These calculated values have been blurred a little, so none is exact.

The hole Schottky barrier that approximate r2SCAN with HSE06 band edges assigns to Y$_{3}$Ge$_{5}$ on top of AlN(0001) (remark: this method failed its lab check) is about 3.83 eV.
Q: What is the approximate r2SCAN with HSE06 band edges hole Schottky barrier for YSi on top of Si(111), with segregated Al (remark: this method failed its lab check)? A: about 0.59 eV.
This section concerns V on top of O-terminated diamond(111) (remark: this method failed its lab check), whose hole Schottky barrier in approximate r2SCAN with HSE06 band edges is 3.1 eV.
At the approximate r2SCAN with hybrid band edges level, the valence-band offset ΔE$_{v}$ (barrier for holes from GaN into Zr$_{0.8}$Ta$_{0.2}$O$_{2.1}$) for amorphous Zr$_{0.8}$Ta$_{0.2}$O$_{2.1}$ on top of GaN (remark: a learned potential made the glass) is 1.6 eV.
For TaIr3 on Si(110) (remark: this method failed its lab check), we find the approximate r2SCAN with HSE06 band edges hole Schottky barrier to be 0.40 eV.
Using approximate r2SCAN+rVV10 with HSE06 band edges, we find that the hole Schottky barrier for a film of TiGe$_{2}$(001) (Fddd) on ZnTe(110) (F$\bar{4}$3m) (remark: this method failed a lab check: a barrier's change between two metals on one substrate) is 1.50 eV.
The approximate r2SCAN+rVV10 with HSE06 band edges hole Schottky barrier for a film of Fe(110) (Im$\bar{3}$m) on Ca$_{2}$V$_{2}$O$_{7}$(101) (P$\bar{1}$) (remark: this method failed a lab check: a barrier's change between two metals on one substrate) is 3.5 eV.
With approximate r2SCAN with HSE06 band edges, the hole Schottky barrier for Hf$_{3}$Si$_{2}$ on top of CdTe(001) (remark: this method failed a lab check: a barrier's change between two contacts on one III–V crystal; this method failed a lab check: a barrier's change between two nitrides or other such compounds on Si or Ge) is 1.0 eV.
